Within ML-HSE06, Tl2PbPuCl8 [P2/m] is found to have a predicted band gap of 1.52 eV.
Within ML-HSE06, Ge14H20Cl4N2O4U [P-1] is found to have a predicted band gap of 2.41 eV.
Within ML-HSE06, Ga₂Na₂S₃Se [C2] is found to have a predicted band gap of 3.57 eV.
Within ML-HSE06, BiSb₂As [Cm] is found to have a predicted band gap of 0.00 eV.
Within ML-HSE06, CsTl2LiI4 [P21] is found to have a predicted band gap of 3.62 eV.
CrSrSbO₆ [P312] was studied in ML-HSE06, where its predicted band gap equals 2.30 eV.
Within ML-HSE06, La4AsP4F2 [Pc] is found to have a predicted band gap of 0.29 eV.
Within ML-HSE06, LiYBi2P2O11 [Pmc21] is found to have a predicted band gap of 2.42 eV.
TlDyF4 [C2/c] was studied in ML-HSE06 (remark: 4f levels left out), where its predicted band gap equals 5.23 eV.
VBi₈Sb₇O₃₂ [P-1] was studied in ML-HSE06, where its predicted band gap equals 3.35 eV.
Within ML-GW (G₀W₀@r²SCAN), GaHg₂RbS₄ [I-42m] is found to have a predicted band gap of 2.12 eV.
Within ML-GW (G₀W₀@r²SCAN), Y₃Si₂O₆Cl₅ [Cmc2₁] is found to have a predicted band gap of 7.82 eV.
Within ML-HSE06, SnAl₃SrK₃S₈ [P1] is found to have a predicted band gap of 3.69 eV.
Rb4Zn4Fe3RhF24 [P21/c] was studied in ML-HSE06, where its predicted band gap equals 3.38 eV.
Pr₂GeP [Cmcm] was studied in ML-HSE06 (remark: 4f levels left out), where its predicted band gap equals 0.00 eV.
TiZr₂Po₆ [C2/m] was studied in ML-HSE06, where its predicted band gap equals 0.00 eV.
Within ML-HSE06, IrMo₂Ge [Cmcm] is found to have a predicted band gap of 0.00 eV.
Within ML-HSE06, TaBi₇As₈O₂₄ [P1] is found to have a predicted band gap of 2.60 eV.
Cu₇RaRb₂₁Ge₂₉ [C2/m] was studied in ML-HSE06, where its predicted band gap equals 1.36 eV.
Within ML-HSE06, AsO [P21/c] is found to have a predicted band gap of 2.55 eV.
Within ML-HSE06, Si24H20O10Mo2 [P-1] is found to have a predicted band gap of 2.12 eV.
InTlP₂S₇ [C2] was studied in ML-HSE06, where its predicted band gap equals 2.96 eV.
Y2MgZrO6 [R3] was studied in ML-HSE06, where its predicted band gap equals 6.42 eV.
SnBeAs₂ [I-42d] was studied in ML-DD-RSH-CAM with spin-orbit coupling, where its predicted band gap equals 1.19 eV.